Crystal & Space group & System & Method & Remark & Result \\
\hline
TaAl$_3$ in contact with c-BN(001) & - & - & ML-r2SCAN with HSE06 band edges & this method failed a lab check & n-type SBH 2.99 eV \\
Pnma Ni3B(010) on P-3m1 CaMg2As2(10-11) & - & - & ML-r2SCAN+rVV10 with HSE06 band edges & this method failed a lab check & n-type SBH 0.77 eV \\
amorphous germanium magnesium oxide (Mg/(Ge+Mg) = 0.35) & - & - & an ML model of a learned potential & - & mass per unit volume 3.46 g cm⁻³ \\
TiTa$_2$Mo intermetallic & Immm, orthorhombic & (015) facet & ML-r2SCAN+rVV10 & - & E$_{vac}$ − E$_F$ 3.94 eV \\